Compound, Space group, System, Method, Remark, Result
RbKGa3, I4/mmm, -, ML-HSE, -, estimated electronic band gap 0.4 eV
trigonal La2O3(01-11)/A-type Nd2O3(01-11) junction, -, -, ML-r2SCAN+rVV10, this method failed a lab check, work of separation W_sep 1.7 J/m²
R-3m Bi4Se3(0001) on I-42m Cu2HgGeS4(001), -, -, ML-r2SCAN+rVV10, this method failed a lab check, work of separation W_sep 0.4 J/m²
α2-Ti3Al(10-10) on double perovskite Ca3WO6(001), -, -, ML-r2SCAN+rVV10 with HSE06 band edges, this method failed a lab check, n-type SBH 0.4 eV
I-42d CuInTe2(103) on Cm AlGa3N4(010) [wurtzite (11-20)], -, -, ML-r2SCAN+rVV10, this method failed a lab check, work of separation W_sep 0.8 J/m²
Si7Ge2Bi12, P-3m1, -, ML-r²SCAN, -, estimated electronic band gap 0.0 eV
"tetragonal Cu2WS4(001)/SiC(110) (F-43m), coincidence cell 4", -, -, ML-r2SCAN+rVV10 with HSE06 band edges, -, valence-band offset (Cu2WS4 minus SiC) 0.0 eV
orthorhombic GeRu5, Cmmm, -, ML-r²SCAN, without LO-TO splitting, maximum zone-center phonon frequency (no LO-TO splitting) 251 cm⁻¹
amorphous Hf0.9Ta0.1O1.49N0.37 on 4H-SiC, -, -, ML-r2SCAN with hybrid band edges, a learned potential made the glass; this method failed a lab check, conduction-band offset ΔEc (barrier for electrons) 0.3 eV
rhombohedral CHf3, R-3m, (02-21)-oriented surface, ML-r²SCAN, -, specific surface energy 2.0 J/m²
tetragonal Ti3Ge(110)/orthorhombic BaZnOS(010) junction, -, -, ML-r2SCAN+rVV10, this method failed a lab check, work of separation W_sep 1.3 J/m²
RbMgVBr8, I41/amd, (116) surface, ML-r2SCAN+rVV10, -, specific surface energy 0.2 J/m²
delta-AlHO2, Pmn21, -, ML-r²SCAN, -, compression modulus 174 GPa
orthorhombic CuGeTe, Pnma, (010)-oriented surface, ML-r2SCAN+rVV10, -, work function φ 4.9 eV
Ti3S2, P-3m1, -, ML-r2SCAN+rVV10, -, E_f -1.3 eV per atom
triclinic C24H44N2O4, P-1, -, ML-r2SCAN+rVV10, -, me* 8 m0
Ti3Ni3Pd, P63/m, -, ML-r²SCAN, -, estimated electronic band gap 0.0 eV
tetragonal CN2Zn, I-42d, chromium-on-zinc substitution (Cr_Zn), ML-r2SCAN with HSE06 band edges, further charges may be stable, donor level (1+/0) above Ev 2.1 eV
monoclinic As3O12RbTh2, C2/c, "As and Th on each other's sites, charge: 0", ML-r²SCAN, -, close anti-site pair energy 4.1 eV
hexagonal MnSe, P63/mmc, -, "ML-r2SCAN, quasi-harmonic to first order", -, mean linear thermal expansion coefficient at room temperature from r2SCAN 16 ppm/°C
monoclinic CoSn2Y, P21/m, "neutral vacancy on the cobalt sublattice (V_Co), at the Co-rich extreme", ML-r²SCAN, -, formation energy 0.1 eV
monoclinic Al2GaLi3O6, C2/m, -, ML-r2SCAN and HSE06, -, static dielectric constant 13
monoclinic Ti3W, P21/m, (010)-oriented surface, ML-r²SCAN, -, work function φ 4.4 eV
cubic CdS, Fm-3m, "migration of the sulfur vacancy, ion charge: -2, path: the easiest", ML-HSE06 on a learned potential's paths, -, migration energy 1.1 eV